Surrogate-model predictions

| formula | space group | case | method | result |
|---|---|---|---|---|
| GaN | P63mc | F on the N site paired with a N vacancy [+1], wurtzite | estimated r2SCAN | long-range migration barrier 3.81 eV |
| 4H-SiC | - | H_C with a neighbouring V_C with charge +1 | ML-r2SCAN | energy barrier for diffusion (excluding formation) 2.27 eV |